Surrogate-model predictions

estimated DFT-HSE06 run on cubic Y₂O₃, W_Y–Nᵢ pair (remark: shallow levels aren't counted) finished: transition level above valence band (+3/+2) = 1.4 eV
ML-estimated DFT-HSE06 run on zinc-blende ZnSe, v_Zn–Coᵢ pair (remark: shallow levels aren't counted) finished: transition level above valence band (0/-1) = 1.05 eV